Surrogate-model predictions

formula & functional & remark & work of separation [J/m²] \\
\hline
LiC(101) (Immm)/AgAlO$_2$(10-10) (P6$_3$/mmc) interface & ML-r2SCAN+rVV10 & - & 0.6 \\
Ag(111)/InTaO$_4$(−111) & ML-r2SCAN+rVV10 & this method failed a lab check: a work of adhesion's change between two substrates & 0.8 \\
NbSe$_2$(0001) (P6$_3$/mmc)/HfS$_2$(0001) (P-3m1) interface & ML-r2SCAN+rVV10 & this method failed a lab check: work of separation & 0.3 \\
P63/mmc NiSb(10-11) on C2/c Li3TaO4(001) & ML-r2SCAN+rVV10 & this method failed a lab check: work of separation & 1.1 \\